Q: What does ML-r2SCAN meta-GGA give for glassy Al0.58Ba0.15Ge0.15Zr0.12O0.399N0.774 (remark: a learned potential made the glass)?
A: The static dielectric constant is 13.0.

Task: estimate the ML-r2SCAN meta-GGA result for amorphous Mg80Si20 oxynitride with 17% N (remark: a learned potential made the glass).
Answer: static dielectric constant 9.6

Q: What does ML-r2SCAN meta-GGA give for glassy 48.5Al2O3-46.2BaO-5.4Lu2O3 (mol%) (remark: a learned potential made the glass)?
A: The static dielectric constant is 10.7.

Task: estimate the ML-r2SCAN meta-GGA result for glassy Si55Se3Te37S5 (remark: a learned potential made the glass).
Answer: static dielectric constant 11.4